Machine-learning estimates, not calculations

When a cubic YPt₃(110)/cubic SrF₂(110) junction is calculated with ML-r2SCAN+rVV10 (remark: this method failed a lab check: work of separation), the work of separation per unit area is 1.6 J/m². We ran ML-r2SCAN+rVV10 on a tetragonal Pd₄Se(001)/tetragonal AlInP₂(100) [zincblende (110)] junction (remark: this method failed a lab check: work of separation) and found that its work of separation per unit area is 2.9 J/m². We ran ML-r2SCAN+rVV10 on a cubic RuAl(111)/monoclinic Pt₆Si₅(001) junction and found that its work of separation per unit area is 5.8 J/m². We ran ML-r2SCAN+rVV10 on P4132 Ta3Al2C(110) on Pm-3m RuAl(110) and found that its work of separation per unit area is 4.3 J/m². When a rhombohedral RbSmS₂(101̄4)/orthorhombic Sr₂PdO₃(001) junction is calculated with ML-r2SCAN+rVV10, the work of separation per unit area is 0.8 J/m². When a cubic ZrRh₃(100)/monoclinic Hf₂Te(001) junction is calculated with ML-r2SCAN+rVV10, the work of separation per unit area is 2.8 J/m². When a hexagonal AlB₂(101̄1)/cubic CuI(111)B junction is calculated with ML-r2SCAN+rVV10 (remark: this method failed a lab check: work of separation), the work of separation per unit area is 0.5 J/m². When P42/nmc Nb4O5(100) on R-3m TlBiTe2(10-14) is calculated with ML-r2SCAN+rVV10 (remark: this method failed a lab check: work of separation), the work of separation per unit area is 2 J/m². We ran ML-r2SCAN+rVV10 on TiN(001) on HfSiO4(100) (zircon structure) (remark: this method failed a lab check: a work of adhesion's change between two substrates) and found that its interface separation energy is 0.8 J/m². We ran ML-r2SCAN+rVV10 on a bcc Cr(100)/orthorhombic NbB(001) junction and found that its work of separation per unit area is 4.3 J/m². When Zn(0001) on V-ended V2AlC(0001) (211 MAX structure) is calculated with ML-r2SCAN+rVV10 (remark: this method has passed no lab check, and failed one on pairs that react), the interface separation energy is 3.3 J/m². When a cubic IrP₃(100)/rhombohedral CuAlO₂(011̄2) junction is calculated with ML-r2SCAN+rVV10, the work of separation per unit area is 0.6 J/m². We ran ML-r2SCAN+rVV10 on a body-centered cubic Nb(110)/tetragonal PdHg(110) junction and found that its work of separation per unit area is 3.2 J/m². When an orthorhombic NiSi(001)/rhombohedral Bi₂Se₃(0001) junction is calculated with ML-r2SCAN+rVV10 (remark: this method failed a lab check: work of separation), the work of separation per unit area is 0.6 J/m². When a hexagonal LaCu₂(101̄1)/scheelite-type CaZnF₄(001) junction is calculated with ML-r2SCAN+rVV10 (remark: this method failed a lab check: work of separation), the work of separation per unit area is 1.3 J/m². We ran ML-r2SCAN+rVV10 on a trigonal Sb₂Te(0001)/rhombohedral ZnGeO₃(0001) junction (remark: this method failed a lab check: work of separation) and found that its work of separation per unit area is 0.4 J/m². When a hexagonal AuSn(0001)/tetragonal Ta₂Si(112) junction is calculated with ML-r2SCAN+rVV10, the work of separation per unit area is 3.3 J/m². When a rhombohedral HgIn(011̄2)/trigonal MgI₂(0001) junction is calculated with ML-r2SCAN+rVV10 (remark: this method failed a lab check: work of separation), the work of separation per unit area is 0.3 J/m². We ran ML-r2SCAN+rVV10 on P6/mmm ScB2(11-20) on Fm-3m K2S(110) (remark: this method failed a lab check: work of separation) and found that its work of separation per unit area is 1.2 J/m². We ran ML-r2SCAN+rVV10 on I41md NbP(103) on P213 PtAl(110) and found that its work of separation per unit area is 2.5 J/m². When a body-centered cubic K(110)/cubic PdCu₃(100) junction is calculated with ML-r2SCAN+rVV10, the work of separation per unit area is 1.2 J/m². We ran ML-r2SCAN+rVV10 on a tetragonal CrO₂(101)/monoclinic ZrTe₃(001) junction and found that its work of separation per unit area is 0.6 J/m². We ran ML-r2SCAN+rVV10 on a rock-salt ThGe(100)/cubic AuZn(100) junction and found that its work of separation per unit area is 2.4 J/m². We ran ML-r2SCAN+rVV10 on a hexagonal ZrB₂(101̄1)/rhombohedral TlBiTe₂(101̄4) junction (remark: this method failed a lab check: work of separation) and found that its work of separation per unit area is 1.5 J/m².